ML-r²SCAN+rVV10 with HSE06 band edges gives Si(100) grown on KNbO3(100) a valence-band edge of Si above that of KNbO3 of 2.9 eV.

ML-r²SCAN+rVV10 with HSE06 band edges predicts that Sr2Sn(100) grown on GdScO3(100) (remark: 4f levels left out) has a valence-band edge of Sr2Sn above that of GdScO3 of 4.2 eV.

ML-r²SCAN+rVV10 with HSE06 band edges gives hexagonal CdSe(11-20) grown on hexagonal MoTe2(0001) a valence-band edge of CdSe above that of MoTe2 of -0.8 eV.

ML-r²SCAN+rVV10 with HSE06 band edges predicts that R-3m Bi2Se3(0001) on I-42m Cu2ZnGeSe4(101) has a valence-band edge of Bi2Se3 above that of Cu2ZnGeSe4 of -0.4 eV.

ML-r²SCAN+rVV10 with HSE06 band edges predicts that KZnF3(100) grown on Sr2Nb2O7(010) has a valence-band edge of KZnF3 above that of Sr2Nb2O7 of -0.5 eV.

ML-r²SCAN+rVV10 with HSE06 band edges predicts that CaO(100) grown on Ge(110) has a valence-band edge of CaO above that of Ge of -2.7 eV.

ML-r²SCAN+rVV10 with HSE06 band edges gives Pnnm FeSe2(101) on Fm-3m RbF(100) a valence-band edge of FeSe2 above that of RbF of 2.1 eV.

ML-r²SCAN+rVV10 with HSE06 band edges predicts that V2O5(001) grown on Ca3BN3(110) has a valence-band edge of V2O5 above that of Ca3BN3 of -2.4 eV.

ML-r²SCAN+rVV10 with HSE06 band edges predicts that ZnGeN2(010) grown on SrTiO3(100) has a valence-band edge of ZnGeN2 above that of SrTiO3 of 0.8 eV.

ML-r²SCAN+rVV10 with HSE06 band edges gives MgO(100) grown on ZnSb(010) a valence-band edge of MgO above that of ZnSb of -1.8 eV.

ML-r²SCAN+rVV10 with HSE06 band edges gives CuBS2(110) grown on KBr(100) a valence-band edge of CuBS2 above that of KBr of 1.0 eV.

ML-r²SCAN+rVV10 with HSE06 band edges gives R-3m KNdTe2(0001) on Fm-3m ZrO2(110) (remark: 4f levels left out) a valence-band edge of KNdTe2 above that of ZrO2 of 3.4 eV.

ML-r²SCAN+rVV10 with HSE06 band edges predicts that ZnO(0001)A grown on AgInS2(101) has a valence-band edge of ZnO above that of AgInS2 of -1.2 eV.

ML-r²SCAN+rVV10 with HSE06 band edges gives Zr2N2S(0001) grown on SnS2(0001) a valence-band edge of Zr2N2S above that of SnS2 of 1.6 eV.

ML-r²SCAN+rVV10 with HSE06 band edges gives GdScO3(110) grown on GdGaO3(001) (remark: 4f levels left out) a valence-band edge of GdScO3 above that of GdGaO3 of 0.0 eV.

ML-r²SCAN+rVV10 with HSE06 band edges predicts that BP(110) grown on PbSe(110) has a valence-band edge of BP above that of PbSe of -0.2 eV.